Machine-learning estimates, not calculations

[surrogate HSE06] corundum (Al2O3), nitrogen-selenium pair (N_i–Se_O): E_bind (EF at the CBM, > 0 is attractive) = 0.03 eV
[ML-estimated HSE06] wurtzite GaN in P63mc, no. 186, chlorine-boron pair (Cl_N–B_Ga): E_bind (B_Ga× + Cl_N•• → (B_Ga-Cl_N)••, > 0 is attractive) = 1.06 eV
[ML-estimated HSE06] diamond cubic Si in Fd-3m, no. 227, calcium-silver pair (Ca_Si–Ag_Si): E_bind (Ag_Si× + Ca_Si′ → (Ag_Si-Ca_Si)′, > 0 is attractive) = 1.93 eV
[ML-HSE06] C in Fd-3m, Au on C's site next to Zn on C's site: E_bind (Au_C′ + Zn_C′ → (Au_C-Zn_C)′′, > 0 is attractive) = 3.39 eV
[surrogate HSE06] 4H-SiC, fluorine-boron pair (F_i–B_C): E_bind (B_C′ + F_i• → (B_C-F_i)×, > 0 is attractive) = 1.9 eV
[ML-estimated HSE06] wurtzite ZnO in P63mc, Sr on Zn's site next to interstitial Zn: E_bind (Sr_Zn× + Zn_i•• → (Sr_Zn-Zn_i)••, > 0 is attractive) = 0.38 eV
[ML-HSE06] o-HfO2 in Pca21, no. 29, lithium-hydrogen pair (Li_i–H_i): E_bind (neutral pair from neutral constituents, > 0 is attractive) = 3.38 eV
[ML-estimated HSE06] cubic Y2O3 in Ia-3, no. 206, nickel-tin pair (Ni_i–Sn_Y): E_bind (Sn_Y′ + Ni_i× → (Sn_Y-Ni_i)′, > 0 is attractive) = 0.68 eV
[ML-estimated HSE06] molybdenite (MoS2) in P63/mmc, no. 194, rhenium-boron pair (Re_Mo–B_Mo): E_bind (EF at midgap, > 0 is attractive) = 0.88 eV
[surrogate HSE06] rutile GeO2 in P42/mnm, As on Ge's site next to La on Ge's site: E_bind (EF at the VBM, > 0 is attractive) = 0.1 eV
[estimated HSE06] bixbyite In2O3 in Ia-3, no. 206, selenium-niobium pair (Se_O–Nb_In): E_bind (Nb_In•• + Se_O•••••• → (Nb_In-Se_O)••••••••, > 0 is attractive) = -2.66 eV
[ML-estimated HSE06] wurtzite AlN in P63mc, no. 186, phosphorus-potassium pair (P_Al–K_Al): E_bind (K_Al′ + P_Al•• → (K_Al-P_Al)•, > 0 is attractive) = 1.87 eV